Estimated by a model fitted to DFT

Task: estimate the ML-estimated r2SCAN+rVV10 result for the CaCd2P2(10-11)/Sr2In2O5(100) interface.
Answer: work of separation 1.3 J/m²

Q: What does ML-estimated r2SCAN+rVV10 give for the NbAu2(10-11)/GaAs(110) interface (remark: this method failed a lab check: work of separation)?
A: The work of separation is 1.71 J/m².

Task: estimate the ML-estimated r2SCAN+rVV10 result for R-3m SrUO4(01-12) on P4/nmm SrTiN2(001).
Answer: work of separation 0.95 J/m²

Q: What does ML-estimated r2SCAN+rVV10 give for the Cu(100)/SrGa4O7(110) interface (remark: this method failed a lab check: work of separation)?
A: The work of separation is 1.44 J/m².